Machine-learning estimates, not calculations

crystal  space group  system  theory  remark  result
monoclinic HfO2  -  nearest-neighbour pair of interstitial Cu and a single Mn interstitial  estimated HSE06  -  complex binding energy for total charge +2 0.28 eV
alpha-Al2O3  R-3c  1NN complex of Ag occupying one Al site with the S-on-O substitution  ML-HSE06  -  fixed-charge binding energy (q = 0) 2.34 eV
4H-SiC  P63mc  Ga_C-Ge_Si pair  ML-predicted HSE06  shallow levels aren't counted  +1/0 thermodynamic level (from VBM) 0.63 eV